Estimates for ideal, clean interfaces

{"formula": "cubic SrTl(111) deposited on HfO2(011) [Pbca]", "xc": "estimated r²SCAN+rVV10", "remark": "this method failed a lab check: work of separation", "W_sep [J/m^2]": 1.42}
{"formula": "β-Ta2N(10-10) deposited on hexagonal Pt2B(0001)", "xc": "estimated r²SCAN+rVV10", "W_sep [J/m^2]": 4.21}
{"formula": "P63/mmc PtSb(10-10) on P63/mmc Os(10-11)", "xc": "estimated r²SCAN+rVV10", "W_sep [J/m^2]": 2.86}
{"formula": "cubic TiC(100) deposited on cubic TiNiSn(110)", "xc": "estimated r²SCAN+rVV10", "remark": "this method failed a lab check: work of separation", "W_sep [J/m^2]": 2.55}
{"formula": "P63/mmc NiSb(10-10) on Fm-3m CaS(100)", "xc": "estimated r²SCAN+rVV10", "remark": "this method failed a lab check: work of separation", "W_sep [J/m^2]": 0.35}
{"formula": "hexagonal Tc(10-10) deposited on cubic Ge(111)", "xc": "estimated r²SCAN+rVV10", "remark": "this method failed a lab check: work of separation", "W_sep [J/m^2]": 2.98}
{"formula": "bct In(101) deposited on body-centered cubic V(110)", "xc": "estimated r²SCAN+rVV10", "W_sep [J/m^2]": 2.8}
{"formula": "tetragonal Mo2N(101) deposited on tetragonal CrO2(110)", "xc": "estimated r²SCAN+rVV10", "W_sep [J/m^2]": 3.55}